Predictions of a model fitted to DFT for known or invented materials (not calculations).

compound; functional; remark; result
Ga–Al–O glass (30.4 at.% Ga, 9.6 at.% Al and 60 at.% O); ML-HSE06; a learned potential made the glass; estimated band gap (tail states included) 4.29 eV
AsTeSe glass (atomic ratio As:Te:Se = 42:40:18); ML-r2SCAN+D3; a learned potential made the glass; estimated energy gap excluding band tails 1.15 eV
Si–Al–O glass (22.1 at.% Si, 13.5 at.% Al and 64.4 at.% O); ML-r2SCAN; a learned potential made the glass; estimated band gap (tail states included) 4.71 eV
Y–Si–Sr–Ti–O glass (20.3 at.% Y, 11.5 at.% Si, 4.6 at.% Sr, 1.9 at.% Ti and 61.8 at.% O); ML-r2SCAN; a learned potential made the glass; estimated band gap (tail states included) 3.81 eV
amorphous Sb79Sr21 oxynitride with 28% N; ML-HSE06; a learned potential made the glass; estimated band gap (tail states included) 2.80 eV
amorphous Si95Sc5 oxide; ML-r2SCAN; a learned potential made the glass; estimated band gap (tail states included) 5.10 eV
GeSiSe glass (atomic ratio Ge:Si:Se = 44:14:42); ML-r2SCAN+D3; a learned potential made the glass; estimated energy gap excluding band tails 1.39 eV
amorphous As85La15 oxynitride with 9% N; ML-HSE06; a learned potential made the glass; estimated band gap (tail states included) 4.00 eV
amorphous Mg56Si44 oxide; ML-HSE06; a learned potential made the glass; estimated band gap (tail states included) 5.31 eV
Si–Mg–O–N glass (24.8 at.% Si, 14.5 at.% Mg, 54 at.% O and 6.7 at.% N); ML-HSE06; a learned potential made the glass; estimated band gap (tail states included) 4.69 eV
GaGeTe glass (atomic ratio Ga:Ge:Te = 8:18:74); ML-r2SCAN+D3; a learned potential made the glass; estimated energy gap excluding band tails 0.93 eV
GeSbTe glass (atomic ratio Ge:Sb:Te = 77:10:13); ML-r2SCAN+D3; a learned potential made the glass; estimated energy gap excluding band tails 1.13 eV
Si–Ti–Ta–O–N glass (26.9 at.% Si, 3.7 at.% Ti, 3.4 at.% Ta, 58 at.% O and 7.9 at.% N); ML-r2SCAN; a learned potential made the glass; estimated band gap (tail states included) 2.50 eV
amorphous As55Al45 oxide; ML-r2SCAN; a learned potential made the glass; estimated band gap (tail states included) 3.57 eV
Al–La–Sc–O–N glass (29.1 at.% Al, 8.7 at.% La, 5.7 at.% Sc, 39 at.% O and 17.5 at.% N); ML-HSE06; a learned potential made the glass; estimated band gap (tail states included) 3.88 eV
amorphous Si13Ge7Sb4Te76; ML-r2SCAN+D3; a learned potential made the glass; estimated energy gap excluding band tails 1.04 eV
amorphous Al43Si21La19Sr17 oxide; ML-HSE06; a learned potential made the glass; estimated band gap (tail states included) 5.36 eV
amorphous Si80Sr20 oxynitride with 32% N; ML-r2SCAN; a learned potential made the glass; estimated band gap (tail states included) 3.43 eV
SiAsTeS glass (atomic ratio Si:As:Te:S = 7:9:68:16); ML-r2SCAN+D3; a learned potential made the glass; estimated energy gap excluding band tails 1.06 eV
Si–La–O glass (19.5 at.% Si, 16.6 at.% La and 63.9 at.% O); ML-r2SCAN; a learned potential made the glass; estimated band gap (tail states included) 4.56 eV
GaGeSiSe glass (atomic ratio Ga:Ge:Si:Se = 5:35:32:28); ML-r2SCAN+D3; a learned potential made the glass; estimated energy gap excluding band tails 1.47 eV
GeAsTe glass (atomic ratio Ge:As:Te = 7:12:81); ML-r2SCAN+D3; a learned potential made the glass; estimated energy gap excluding band tails 0.91 eV
Si–Ca–Sc–O–N glass (20.2 at.% Si, 10.7 at.% Ca, 10.3 at.% Sc, 42.9 at.% O and 15.9 at.% N); ML-r2SCAN; a learned potential made the glass; estimated band gap (tail states included) 3.30 eV
SbSeS glass (atomic ratio Sb:Se:S = 33:60:7); ML-r2SCAN+D3; a learned potential made the glass; estimated energy gap excluding band tails 1.24 eV
amorphous Mg61Sb39 oxynitride with 28% N; ML-HSE06; a learned potential made the glass; estimated band gap (tail states included) 3.00 eV
GaAsSbS glass (atomic ratio Ga:As:Sb:S = 17:38:17:28); ML-HSE06; a learned potential made the glass; estimated energy gap excluding band tails 1.71 eV
Mg–Si–Sr–O glass (33.8 at.% Mg, 7.4 at.% Si, 5.1 at.% Sr and 53.7 at.% O); ML-r2SCAN; a learned potential made the glass; estimated band gap (tail states included) 3.71 eV
amorphous Si14Ge10Sb14S51Te11; ML-HSE06; a learned potential made the glass; estimated energy gap excluding band tails 2.43 eV
amorphous As57Sr32Sc11 oxide; ML-r2SCAN; a learned potential made the glass; estimated band gap (tail states included) 3.62 eV
Ta–Y–La–O glass (17.2 at.% Ta, 8.3 at.% Y, 7.6 at.% La and 66.9 at.% O); ML-HSE06; a learned potential made the glass; estimated band gap (tail states included) 4.95 eV
GeAsSe glass (atomic ratio Ge:As:Se = 21:5:74); ML-HSE06; a learned potential made the glass; estimated energy gap excluding band tails 2.38 eV
GeTeSe glass (atomic ratio Ge:Te:Se = 45:19:36); ML-r2SCAN+D3; a learned potential made the glass; estimated energy gap excluding band tails 1.28 eV